Calculated results with some random noise added

Compound & Symmetry & Case & Functional & Remark & Result \\
\hline
4H-carborundum & P6$_3$mc & Ga$_{Si}$–Ga$_{Si}$ pair & approximate DFT-HSE06 & - & transition level above valence band (-1/-2) 0.51 eV \\
m-hafnium(IV) oxide & - & H$_{i}$–Y$_{Hf}$ pair & approximate DFT-HSE06 & - & transition level above valence band (0/-2) 4.49 eV \\
monoclinic ordered Hf$_{0.5}$Zr$_{0.5}$O$_2$ & Pc & Y$_{Hf}$–La$_{Zr}$ pair, ordered alloy & approximate DFT-HSE06 & the host may rearrange around La_Zr–Y_Hf(+2); the host may rearrange around La_Zr–Y_Hf(+1) & transition level above valence band (+2/+1) 0.54 eV \\